Estimated by a model fitted to DFT

We ran ML-predicted HSE06 on a complex of P on the Si sublattice and a single Ga atom replacing Hf at nearest-neighbour separation in hafnon (HfSiO4) (remark: shallow levels aren't counted) and found that its (0/-2) level measured from the valence band maximum is 5.84 eV.
We ran ML-predicted HSE06 on the nearest-neighbour configuration of the F_i defect and the Pd-on-Si substitution in 4H-SiC (P63mc) (remark: shallow levels aren't counted) and found that its transition level above valence band (+1/0) is 0.67 eV.
When a Cu_i interstitial beside an Ag_Zn substitution in wurtzite ZnO is calculated with estimated HSE06 (remark: shallow levels aren't counted), the energy of the +1/0 transition above the valence band top is 1.39 eV.
We ran surrogate HSE06 on Cl on N's site next to a vacancy of N in hexagonal BN (remark: shallow levels aren't counted) and found that its 0/-1 ionization level above the VBM is 4.79 eV.
When a nearest-neighbor pair of a Cu_i interstitial and a Se_O substitution in monoclinic HfO2 (P21/c) is calculated with estimated HSE06 (remark: shallow levels aren't counted), the location of ε(+1/-1) above the valence band edge is 4.73 eV.
We ran ML-HSE06 on antimony substituting for aluminum next to a tantalum atom occupying an aluminum site in wurtzite AlN (P63mc) (remark: shallow levels aren't counted) and found that its transition level above valence band (-1/-2) is 5.33 eV.
When substitutional Si on the Ge site and Sn occupying one Ge site on neighbouring sites in quartz-type GeO2 is calculated with estimated HSE06 (remark: shallow levels aren't counted), the +1/0 thermodynamic level (from VBM) is 0.23 eV.
We ran ML-estimated HSE06 on interstitial Fe directly beside Fe substituting for Al in α-Al2O3 (R-3c) (remark: shallow levels aren't counted) and found that its transition level above valence band (+1/0) is 3.95 eV.
When Sn substituting for Ge paired with a Fe atom at an interstitial site in zinc-blende SiGe (an ordered alloy) is calculated with surrogate HSE06 (remark: shallow levels aren't counted), the +1/0 level relative to the VBM is 0.53 eV.
We ran ML-predicted HSE06 on one Hf atom in place of a host La atom and the Ba_La substitutional defect on neighbouring sites in hexagonal La2O3 (P-3m1) (remark: shallow levels aren't counted) and found that its thermodynamic +1/0 level above the valence band is 0.69 eV.
When the W_Zr-Cu_i complex in baddeleyite (ZrO2) is calculated with ML-estimated HSE06 (remark: shallow levels aren't counted), the +4/+3 level relative to the VBM is 1.79 eV.
We ran ML-HSE06 on the Ba_Si-Ga_Si complex in orthorhombic Si2N2O (remark: shallow levels aren't counted) and found that its +2/+1 level relative to the VBM is 0 eV.
When Cu on Si's site next to Y on Zr's site in ZrSiO4 (I41/amd) is calculated with ML-HSE06 (remark: shallow levels aren't counted), the thermodynamic -1/-2 level above the valence band is 1.78 eV.
When the V_Ga defect in the first coordination shell of an empty Ga lattice site in β-Ga2O3 (C2/m) is calculated with estimated HSE06 (remark: shallow levels aren't counted), the ε(-3/-4) referenced to the valence band edge is 2.5 eV.
We ran surrogate HSE06 on a nearest-neighbor pair of zinc at a silicon site and a S_O substitution in α-quartz SiO2 (remark: shallow levels aren't counted) and found that its 0/-1 charge-state transition energy above the VBM is 3.44 eV.
When a Zn_Y substitution paired with Zr in place of one Y atom in bixbyite Y2O3 is calculated with ML-HSE06 (remark: shallow levels aren't counted), the +1/0 thermodynamic level (from VBM) is 0.87 eV.
When Ti on Mo's site next to interstitial F in 2H-MoS2 (P63/mmc) is calculated with ML-HSE06 (remark: shallow levels aren't counted), the -2/-3 level relative to the VBM is 1.15 eV.
We ran estimated HSE06 on the 1NN complex of the B_Zn substitutional defect with an extra C atom between lattice sites in zinc-blende ZnSe (remark: shallow levels aren't counted) and found that its +3/+2 thermodynamic level (from VBM) is 0.18 eV.
When the nearest-neighbour configuration of the Na_Ce substitutional defect and P substituting for Ce in ceria (CeO2) is calculated with ML-predicted HSE06 (remark: shallow levels aren't counted), the (-2/-4) level measured from the valence band maximum is 3.38 eV.
We ran ML-HSE06 on interstitial Mn next to interstitial vanadium (V, which isn't a vacancy) in diamond cubic Si (Fd-3m) (remark: shallow levels aren't counted) and found that its (0/+) thermodynamic transition level above the valence band edge is 0.79 eV.
When the Li_i defect paired with La substituting for Si at nearest-neighbour distance in β-Si3N4 is calculated with surrogate HSE06 (remark: shallow levels aren't counted), the transition level above valence band (0/-2) is 5.18 eV.
We ran estimated HSE06 on substitutional F on the O site adjacent to an extra Cr atom between lattice sites in HfZrO4 (Pc) (an ordered alloy) (remark: shallow levels aren't counted) and found that its thermodynamic +4/+3 level above the valence band is 1.96 eV.
When the F interstitial as a nearest neighbour of Co at an interstitial site in zinc-blende InP (F-43m) is calculated with ML-HSE06 (remark: shallow levels aren't counted), the (+1/0) level measured from the valence band maximum is 0.57 eV.
When a vacancy left by a missing Ti atom immediately neighbouring interstitial Be in anatase TiO2 is calculated with ML-predicted HSE06 (remark: shallow levels aren't counted), the +2/-2 thermodynamic level (from VBM) is 1.59 eV.